# Learned estimates of DFT results (not calculations)

We ran ML-r²SCAN+rVV10 on the TiC(100)/monolayer GaS junction and found that its unrelaxed interfacial cleavage energy is 0.42 J m-2.

We ran ML-HSE06 on N on S's site in BS in R-3m (remark: further charges may be stable) and found that its ε(0/−1) − Ev is 0.68 eV.

When Ca migration by the interstitial mechanism in Sr4Ca3 in Immm (path: the easiest) is calculated with ML-r²SCAN on a learned potential's paths, the diffusion energy barrier is 0.23 eV.

When Bi₄Li₃K₃P₆O₂₄ in P2₁/c is calculated with ML-r²SCAN, quasi-harmonic to first order, the r²SCAN orientation-averaged coefficient of linear thermal expansion at 300 K is 12.8 ppm/°C.

We ran ML-r2SCAN on amorphous Fe₆₆Al₂₂B₁₂ (remark: a learned potential made the glass) and found that its density is 6.30 g/cm3.

When CrZn₄ON₄ in I4̄ is calculated with ML-HSE06, the estimated electronic band gap is 2.05 eV.

We ran ML-HSE06 on InAl4Sb5 in Imm2 and found that its optical dielectric constant is 10.5.

When AgRuLa₃ in P1̄ is calculated with ML-r2SCAN, the B0 is 40.2 GPa.